| compound | space group | case | method | formation energy [eV] |
|---|---|---|---|---|
| Ca2LaO6As | Cmc21, no. 36 | neutral O monovacancy, in the oxygen-rich limit | ML-r2SCANh | 2.81 |
| TiBa2Se5 | P21/c, no. 14 | neutral Ba monovacancy, in the barium-rich limit | ML-r2SCAN+rVV10 | 6.87 |
| Rh2FeTc5 | Amm2, no. 38 | neutral Fe monovacancy, in the iron-rich limit | ML-r2SCAN | 2.30 |
| MgBe2Se3 | Cmc21 | neutral Se vacancy, Se-rich | ML-r2SCAN | 4.62 |
| AlTe | Fm-3m, no. 225 | neutral Te monovacancy, in the tellurium-rich limit | ML-r2SCAN+rVV10 | 1.67 |
| Zn2CaSi2 | I4/mmm, no. 139 | neutral Ca monovacancy, in the calcium-rich limit | ML-r2SCAN | 2.37 |
| SrAgVO4 | P21/m | neutral O vacancy, O-rich | ML-HSE06 | 3.76 |
| ordered Sn0.25Si0.75Se | Pm, no. 6 | neutral Se monovacancy, in the selenium-rich limit | ML-r2SCAN+rVV10 | 2.26 |
| UO3 | P-1 | neutral U vacancy, U-rich | ML-r2SCAN | 14.96 |
| SrRh4Sb2 | P42/mnm | neutral Sr vacancy, Sr-rich | ML-r2SCAN | 3.40 |
| CaBaGeO4 | Pnma, no. 62 | neutral O monovacancy, in the oxygen-rich limit | ML-r2SCAN | 4.01 |
| ScIn2N3 | Cc, no. 9 | neutral N monovacancy, in the nitrogen-rich limit | ML-r2SCAN+rVV10 | 1.57 |
| Sn3BeSr9B2S16 | I-43m, no. 217 | neutral S monovacancy, in the sulfur-rich limit | ML-r2SCAN | 3.11 |
| Ti2ZnMgP4 | I-4, no. 82 | neutral P monovacancy, in the phosphorus-rich limit | ML-r2SCAN | 2.77 |
| Al2Fe5Si | I4/mmm, no. 139 | neutral Fe monovacancy, in the iron-rich limit | ML-r2SCAN | 0.75 |
| AlHfC | P4/nmm, no. 129 | neutral Al monovacancy, in the aluminum-rich limit | ML-r2SCAN | 1.46 |
| Fe2CrP3O12 | R-3c, no. 167 | neutral O monovacancy, in the oxygen-rich limit | ML-r2SCAN+U | 4.36 |
| Nd4Sr2GeSe8S | I-4c2, no. 120 | neutral Sr monovacancy, in the strontium-rich limit | ML-r2SCAN | 5.26 |
| Ti2Sr3O7 | I4/mmm, no. 139 | neutral Sr monovacancy, in the strontium-rich limit | ML-r2SCAN | 8.76 |
| AgNaS | P4/nmm, no. 129 | neutral Na monovacancy, in the sodium-rich limit | ML-r2SCAN | 2.60 |
| Ta2Ba4O9 | P-3c1, no. 165 | neutral O monovacancy, in the oxygen-rich limit | ML-HSE06 | 5.98 |
| NaPrCd2S4 | P-3m1 | neutral Na vacancy, Na-rich | ML-r2SCAN | 3.83 |
| Pt8Pd2Ta | C2/m, no. 12 | neutral Pd monovacancy, in the palladium-rich limit | ML-r2SCAN | 1.07 |
| Rh8La3Li | R3m, no. 160 | neutral Rh monovacancy, in the rhodium-rich limit | ML-r2SCAN | 1.30 |
| Sc2CaO4 | Fd-3m, no. 227 | neutral Sc monovacancy, in the scandium-rich limit | ML-r2SCAN | 13.85 |
| Cs4P2H6Pd3 | R-3, no. 148 | neutral Cs monovacancy, in the cesium-rich limit | ML-r2SCAN | 2.17 |
| AlGaYb | P63/mmc, no. 194 | neutral Al monovacancy, in the aluminum-rich limit | ML-r2SCAN | 1.49 |
| NaEuC2O6 | Pmc21, no. 26 | neutral O monovacancy, in the oxygen-rich limit | ML-r2SCAN | 2.28 |
| Pd3Ir3Ga4 | P-62m, no. 189 | neutral Ir monovacancy, in the iridium-rich limit | ML-r2SCAN | 0.50 |
| ordered InAs0.5P0.5 | R3m, no. 160 | neutral P monovacancy, in the phosphorus-rich limit | ML-r2SCAN+rVV10 | 2.81 |
| TiZr4C4 | I4/m, no. 87 | neutral Zr monovacancy, in the zirconium-rich limit | ML-r2SCAN | 5.81 |
| LuY2O2 | I4/mmm, no. 139 | neutral Lu monovacancy, in the lutetium-rich limit | ML-r2SCAN | 2.17 |